Estimated by a model fitted to DFT

[surrogate HSE06 hybrid DFT] zinc-blende SiGe, nearest-neighbor Hᵢ–Al_Si pair, atomically ordered alloy (remark: shallow levels aren't counted): transition level (2-/0) above E_v = 0.99 eV
[estimated HSE06 hybrid DFT] α-quartz SiO2 in P3221, Fe on Si's site next to a vacancy of Si (remark: shallow levels aren't counted): triple acceptor level (3-/2-) above E_v = 5.88 eV
[ML-HSE06 hybrid DFT] hexagonal La2O3 in P-3m1, C on La's site next to Ca on La's site (remark: shallow levels aren't counted): transition level (4-/0) above E_v = 4.15 eV
[ML-HSE06 hybrid DFT] 4H-silicon carbide, nearest-neighbor F_C–Ag_C pair (remark: shallow levels aren't counted): triple donor level (2+/3+) above E_v = 0.14 eV
[ML-estimated HSE06 hybrid DFT] wurtzite AlN in P63mc, C on Al's site next to Mg on Al's site (remark: shallow levels aren't counted): donor level (0/1+) above E_v = 0.89 eV
[ML-estimated HSE06 hybrid DFT] monoclinic hafnium oxide, nearest-neighbor Crᵢ–Sr_Hf pair (remark: shallow levels aren't counted): triple acceptor level (3-/2-) above E_v = 5.34 eV
[ML-estimated HSE06 hybrid DFT] bixbyite indium oxide in Ia-3, nearest-neighbor Sn_In–Cd_In pair (remark: shallow levels aren't counted): donor level (0/1+) above E_v = 0.44 eV
[ML-HSE06 hybrid DFT] rutile tin dioxide, nearest-neighbor Snᵢ–Feᵢ pair (remark: shallow levels aren't counted): triple donor level (2+/3+) above E_v = 1.85 eV
[ML-estimated HSE06 hybrid DFT] IGZO (InGaZnO₄) in P2/m, nearest-neighbor Coᵢ–Sn_In pair, atomically ordered alloy (remark: shallow levels aren't counted): triple donor level (2+/3+) above E_v = 1.46 eV
[ML-estimated HSE06 hybrid DFT] diamond (carbon), nearest-neighbor Oᵢ–Sr_C pair (remark: shallow levels aren't counted): donor level (0/1+) above E_v = 1.4 eV
[ML-HSE06 hybrid DFT] molybdenite (molybdenum disulfide) in P6₃/mmc, nearest-neighbor Se_S–Al_Mo pair (remark: shallow levels aren't counted): triple acceptor level (3-/2-) above E_v = 1.05 eV
[estimated HSE06 hybrid DFT] α-alumina in R-3c, nearest-neighbor Zr_Al–Sn_Al pair (remark: shallow levels aren't counted): double acceptor level (2-/1-) above E_v = 7.46 eV
[ML-HSE06 hybrid DFT] diamond cubic silicon in Fd-3m, nearest-neighbor Pd_Si–Ga_Si pair (remark: shallow levels aren't counted): donor level (0/1+) above E_v = 0.45 eV
[estimated HSE06 hybrid DFT] h-boron nitride, nearest-neighbor Oᵢ–Mo_B pair (remark: shallow levels aren't counted): double donor level (1+/2+) above E_v = 0.4 eV
[ML-HSE06 hybrid DFT] wurtzite ZnO in P63mc, interstitial Cr next to interstitial Zn (remark: shallow levels aren't counted): triple donor level (2+/3+) above E_v = 1.12 eV
[ML-HSE06 hybrid DFT] beta-gallium oxide, nearest-neighbor V_Ga–Mo_Ga pair (remark: shallow levels aren't counted): acceptor ionization energy (1-/0) = 2.72 eV